{"formula": "hexagonal YPtIn", "sg": "P-6m2", "case": "V_In⁰ defect, In-rich", "xc": "ML-r²SCAN", "defect formation enthalpy ΔH_f [eV]": 2.0}
{"formula": "cubic CdTe", "sg": "F-43m", "case": "Cd_i defect, in the growth that favours it most", "xc": "ML-r2SCAN with HSE06 band edges", "remark": "further charges may be stable", "defect formation enthalpy with the Fermi energy at midgap [eV]": 1.0}
{"formula": "orthorhombic K4HgCl6", "sg": "Cmcm", "xc": "ML-r²SCAN", "valence-band hole effective mass [m0]": 5}
{"formula": "tetragonal Ta2Zn2CoSb3As4", "sg": "I-42m", "xc": "ML-r²SCAN", "shear modulus [GPa]": 54}
{"formula": "amorphous Ga37Ge29S17Si17", "xc": "ML-r2SCAN+D3", "remark": "a learned potential made the glass", "predicted gap without tail states [eV]": 1.6}
{"formula": "triclinic Cs2NaAsS4", "sg": "P-1", "case": "(10-1) facet", "xc": "ML-r2SCAN+rVV10", "specific surface energy [J/m²]": 0.3}
{"formula": "tetragonal PbTiO3(100) deposited on Cu2CdSiTe4(001)", "xc": "ML-r2SCAN+rVV10", "remark": "this method failed a lab check", "interfacial work of separation [J/m²]": 0.7}
{"formula": "monoclinic Tl4CeS4", "sg": "C2/m", "xc": "ML-r2SCAN+rVV10", "CBM effective mass [m0]": 32}
{"formula": "triclinic Mg2Si6As6O29", "sg": "P1", "case": "N_O defect", "xc": "ML-HSE06", "remark": "further charges may be stable", "acceptor ionization energy (-/0) [eV]": 2.9}
{"formula": "amorphous Te0.39Zr0.36Zn0.17Hf0.08O1.83", "xc": "ML-r2SCAN with HSE06's shift", "remark": "a learned potential made the glass; this method failed a lab check", "predicted Tauc band gap [eV]": 4.0}
{"formula": "TiMo2N4", "sg": "Pnnm", "xc": "ML-r²SCAN", "predicted bandgap energy [eV]": 0.0}
{"formula": "CaAl2Se4", "sg": "Fd-3m", "xc": "ML-r²SCAN", "ε_elec from r2SCAN": 5.9}
{"formula": "orthorhombic Sc2ZnP", "sg": "Amm2", "xc": "ML-r²SCAN", "predicted bandgap energy [eV]": 0.0}
{"formula": "tetragonal CaZnO2", "sg": "P4/mmm", "case": "Ca vacancy (V_Ca) diffusion, ion charge: 2, path: the easiest", "xc": "ML-r2SCAN on a learned potential's paths", "barrier height for migration [eV]": 1.1}
{"formula": "K2AlTi2BO8", "sg": "I-42d", "case": "(102) surface", "xc": "ML-r²SCAN", "specific surface energy [J/m²]": 0.9}
{"formula": "K2ZrSi3O9", "sg": "P63/m", "case": "Al on Zr's site", "xc": "ML-r2SCAN with HSE06 band edges", "remark": "further charges may be stable", "acceptor ionization energy (-/0) [eV]": 2.1}
{"formula": "monoclinic Bi2ThBr8", "sg": "C2/m", "xc": "ML-r2SCAN+rVV10", "valence-band hole effective mass [m0]": 1.7}
{"formula": "amorphous Ge12Se18Si11Te59", "xc": "ML-HSE06", "remark": "a learned potential made the glass", "predicted gap without tail states [eV]": 1.5}
{"formula": "amorphous Sc0.47Ti0.32Si0.21O1.765", "xc": "an ML model of a learned potential", "density [g/cc]": 3.6}
{"formula": "tetragonal GeSe2", "sg": "I41/acd", "case": "Se_Ge defect", "xc": "ML-r2SCAN+rVV10 with HSE06 band edges", "remark": "further charges may be stable", "(0/+) thermodynamic transition level above the valence band edge [eV]": 0.6}
{"formula": "AuGa on a GaAs(110) substrate", "xc": "ML-r2SCAN with HSE06 band edges", "remark": "this method failed a lab check", "Schottky barrier to the conduction band [eV]": 0.8}
{"formula": "Fe3NiP2", "sg": "Amm2", "xc": "ML-r²SCAN", "intraband plasma frequency [eV]": 2.2}
{"formula": "hexagonal BaGd4Si3O13", "sg": "P63", "xc": "ML-r²SCAN", "ε_inf": 3.6}
{"formula": "SrAl4O7", "sg": "Pmn21", "case": "interstitial Sr", "xc": "ML-HSE06", "remark": "further charges may be stable", "(0/+) thermodynamic transition level above the valence band edge [eV]": 6.0}
{"formula": "Au2Ga3Al", "sg": "P4/mmm", "xc": "ML-r²SCAN", "formation enthalpy [eV per atom]": -0.1}
{"formula": "a-SiO2/a-HfO2 interface with Be–W oxide interlayer (cation ratio 75:25)", "xc": "ML-r²SCAN", "remark": "a learned potential made the glass; this method failed a lab check; the HfO2 is largely crystalline", "V_th shift [V]": 0.10}
{"formula": "orthorhombic La2Pr2Ni3Ge8", "sg": "Pnma", "xc": "ML-r²SCAN", "K_0 [GPa]": 95}
{"formula": "Ti4NbPt4", "sg": "C2/m", "case": "(31-2) surface", "xc": "an ML model of the study of adsorption in HSE06 (starting from r2SCAN's structures)", "E_ads of OH (HSE06) [eV]": -2.0}
{"formula": "monoclinic MnP4S3Cl", "sg": "P21/c", "xc": "ML-r2SCAN+rVV10", "predicted bandgap energy [eV]": 1.5}
{"formula": "orthorhombic SrZnO2", "sg": "Pnma", "xc": "ML-r²SCAN", "ε_inf": 3.8}
{"formula": "monoclinic Mg3TeO6", "sg": "C2/c", "xc": "ML-r2SCAN+U and HSE06", "ε(0)": 9}
{"formula": "AgTaO3", "sg": "R-3c", "xc": "ML-r2SCAN+U", "ε_inf": 5.8}